Surrogate-model predictions

## θ-Al₂O₃, V_O-mediated Br_O diffusion, q=+1
surrogate HSE06 hybrid DFT results
migration barrier: 4.17 eV